# Machine-learning estimates for known or invented materials

1. CaPrEr3Sc2S10 in R-3m, S on Pr's site: ML-r²SCAN with HSE06 band edges (remark: further charges may be stable; 4f levels left out) transition level above valence band (+1/0) 0.83 eV
2. molybdic oxide (MoO3) in P2_1/m, copper interstitial (Cu_i): ML-r²SCAN+rVV10 with HSE06 band edges (remark: further charges may be stable) transition level above valence band (+1/0) 2.85 eV
3. MgBe35(CN2)36 in I-42m, P on N's site: ML-DFT-HSE06 (remark: further charges may be stable) transition level above valence band (+1/0) 1.10 eV
4. Sn2CaF6 in P-1, antimony incorporated on the calcium sublattice (SbCa): ML-r²SCAN+rVV10 with HSE06 band edges (remark: further charges may be stable) transition level above valence band (+1/0) 2.85 eV
5. TiNb3O8 in P21/c, interstitial Ti: ML-DD-RSH-CAM (remark: further charges may be stable) transition level above valence band (+1/0) 1.39 eV
6. YMoN3 in C2/c, Mo on Y's site: ML-r²SCAN with HSE06 band edges (remark: further charges may be stable) transition level above valence band (+1/0) 2.10 eV
7. magnesium telluride (MgTe) in P6_3mc, native tellurium interstitial (Te_i): ML-r²SCAN with HSE06 band edges (remark: further charges may be stable) transition level above valence band (+1/0) 0.60 eV
8. Ba(AsF6)F in P-1, S on F's site: ML-r²SCAN with HSE06 band edges (remark: further charges may be stable) transition level above valence band (+1/0) 3.09 eV
9. YRbSe4 in P4/nbm, vacancy on the selenium sublattice (VSe): ML-r²SCAN+rVV10 with HSE06 band edges (remark: further charges may be stable) transition level above valence band (+1/0) 0.01 eV
10. ordered Mg0.75Hg0.25S in Pmn2_1, arsenic incorporated on the sulfur sublattice (AsS): ML-r²SCAN with HSE06 band edges (remark: further charges may be stable) transition level above valence band (+1/0) 1.10 eV
11. BaCaGeH3 in P6_3/mmc, vacancy on the calcium sublattice (VCa): ML-r²SCAN with HSE06 band edges (remark: further charges may be stable) transition level above valence band (+1/0) 0.27 eV
12. indium(II) oxide (InO) in I4/mmm, chlorine incorporated on the oxygen sublattice (ClO): ML-DD-RSH-CAM (remark: further charges may be stable) transition level above valence band (+1/0) 2.22 eV
13. CaCl2·4H2O in P-1, fluorine incorporated on the oxygen sublattice (FO): ML-r²SCAN with HSE06 band edges (remark: further charges may be stable) transition level above valence band (+1/0) 3.84 eV
14. ordered ZnSiAs1.5Sb0.5 in C2, vacancy on the silicon sublattice (VSi): ML-r²SCAN with HSE06 band edges (remark: further charges may be stable) transition level above valence band (+1/0) 0.20 eV
15. SrSb2Te4 in C2/m, iodine incorporated on the tellurium sublattice (ITe): ML-r²SCAN+rVV10 with HSE06 band edges (remark: further charges may be stable) transition level above valence band (+1/0) 1.00 eV
16. TaAgTl2S4 in Fddd, iridium incorporated on the tantalum sublattice (IrTa): ML-r²SCAN+rVV10 with HSE06 band edges (remark: further charges may be stable) transition level above valence band (+1/0) 0.52 eV